Values estimated by a neural network

ML-r²SCAN with HSE06's shift gives amorphous La85Ga9Nb6 oxide (remark: a learned potential made the glass; this method failed a lab check) an estimated band gap energy by the Tauc method of 4.73 eV.
ML-r²SCAN with HSE06's shift gives melt-quenched amorphous TiO2-SrO-TeO2 (molar ratio 60:28:12) (remark: a learned potential made the glass; this method failed a lab check) an estimated band gap energy by the Tauc method of 4.05 eV.
ML-r²SCAN with HSE06's shift gives melt-quenched amorphous Sc2O3-ZrO2-Nb2O5 (molar ratio 53.3:33.3:13.3) (remark: a learned potential made the glass; this method failed a lab check) an estimated band gap energy by the Tauc method of 4.59 eV.
ML-r²SCAN with HSE06's shift gives amorphous Ge46P12Se26Te16 (remark: a learned potential made the glass; this method failed a lab check) an estimated band gap energy by the Tauc method of 0.50 eV.
ML-r²SCAN with HSE06's shift predicts that amorphous Ge43Ga25Te32 (remark: a learned potential made the glass; this method failed a lab check) has an estimated band gap energy by the Tauc method of 0.64 eV.
ML-r²SCAN with HSE06's shift gives melt-quenched amorphous TeO2-doped HfO2 (22 mol% TeO2) (remark: a learned potential made the glass; this method failed a lab check) an estimated band gap energy by the Tauc method of 4.21 eV.
ML-r²SCAN with HSE06's shift gives melt-quenched amorphous SiO2-B2O3-Na2O (molar ratio 78.8:13.3:7.9) (remark: a learned potential made the glass; this method failed a lab check) an estimated band gap energy by the Tauc method of 7.28 eV.
ML-r²SCAN with HSE06's shift gives melt-quenched amorphous HfO2-ZrO2-Al2O3-SiO2 (molar ratio 46.4:33.1:10.5:9.9) (remark: a learned potential made the glass; this method failed a lab check) an estimated band gap energy by the Tauc method of 5.41 eV.
ML-r²SCAN with HSE06's shift gives glassy LaBOxNy (La:B = 93:7, O:N = 15:85) (remark: a learned potential made the glass; this method failed a lab check) an estimated band gap energy by the Tauc method of 2.52 eV.
ML-r²SCAN with HSE06's shift gives melt-quenched amorphous Sn0.83In0.17O1.915 (remark: a learned potential made the glass; this method failed a lab check) an estimated band gap energy by the Tauc method of 2.14 eV.
ML-r²SCAN with HSE06's shift predicts that amorphous Al54Ta37Mg9 oxide (remark: a learned potential made the glass; this method failed a lab check) has an estimated band gap energy by the Tauc method of 4.97 eV.
ML-r²SCAN with HSE06's shift predicts that melt-quenched amorphous Si0.98Ti0.02O0.76N0.83 (remark: a learned potential made the glass; this method failed a lab check) has an estimated band gap energy by the Tauc method of 3.97 eV.